However they are worded, all statements below give machine-learned estimates of the named method's results, not calculations or measurements. Some random noise has been added.

Based on estimated r2SCAN+rVV10, the relaxed separation energy per unit area for the cobalt(0001)/lanthanum oxyorthosilicate (100) interface after the addition of H at 1/3 monolayer coverage (remark: this method failed a lab check: a work of adhesion's change between two substrates) is estimated at about 0.8 J m-2.
For the complex binding energy for neutral defects (> 0 is attractive) for a F_i-Nb_Ga pair in CuAu-I ordered In0.5Ga0.5As (P-4m2, ordered alloy), the estimated HSE06 value is 2.2 eV.
Estimated HSE06 puts the pairing energy (energy released on pairing) for neutral pair from neutral constituents for the (Auᵢ–H_{O}) defect complex in rhombohedral lanthanum aluminium oxide (R3̄c) at 2.2 eV.
For the complex formed by an interstitial Cl atom and an interstitial Cr atom in zinc-blende GaP (F-43m, cubic), the association energy (neutral defects, energy released on pairing) expected from estimated HSE06 is 1.6 eV.
We consider the complex formed by Ca replacing Ga and H in an interstitial position in zinc-blende GaSb, for which the estimated HSE06 binding energy of the complex (energy released on pairing) for neutral defects is about 1.7 eV.
At the estimated r2SCAN+rVV10 level, the relaxed film-substrate work of separation for the interface between indium(101) and N-terminated tungsten carbide-structured tantalum nitride (0001) containing 1.0e15 Al atoms per square centimetre (remark: this method has passed no lab check, and failed one on pairs that react) is 2.2 J m-2.
As for a film of nickel monoaluminide (110) on TiO2-terminated strontium titanate (001) with 5.5 S atoms per square nanometre at the interface (remark: this method failed a lab check: a work of adhesion's change between two substrates), the relaxed separation work (lower of the values for leaving the impurity on the film or on the substrate) with estimated r2SCAN+rVV10 comes out at about 0.6 J m-2.
The estimated r2SCAN functional places the relaxed separation work for thallium(0001) on titanium carbide (001) with Mn at a coverage of 1.14 ML between them (remark: not checked against measurements) at 1.7 J m-2.
Note on the niobium(110)/niobium pentoxide (111) interface after the addition of 1.2e15 P atoms per square centimetre (remark: this method failed a lab check: a work of adhesion's change between two substrates): interfacial work of separation (both surfaces relaxed, impurity retained by the one that binds it more strongly) with estimated r2SCAN+rVV10 is about 0.24 J m-2.
Question: For silver(001) bonded to tantalum disilicide (112̄1) with a sheet density of 1.0e15 S atoms per cm² in between (remark: not checked against measurements), what is the relaxed separation work (lower of the values for leaving the impurity on the film or on the substrate) in estimated r2SCAN? Answer: 0.7 J m-2.
For a system consisting of the Cu_i defect in the interfacial region of ditantalum silicide/silicon(001) (remark: an idealized interface), the estimated r2SCAN interface segregation energy is -1.1 eV.
In the case of lead(001) in contact with lithium niobate (112̄0) across an interface containing Cl at 3.7 atoms per nm² (remark: this method failed a lab check: a work of adhesion's change between two substrates), the relaxed separation work (lower of the values for leaving the impurity on the film or on the substrate) from estimated r2SCAN+rVV10 is 0.56 J m-2.
Note that the estimated HSE06 E_bind (positive = bound) for neutral defects for a defect pair of an interstitial nickel atom and an interstitial fluorine atom in h-boron nitride is about 3.8 eV.
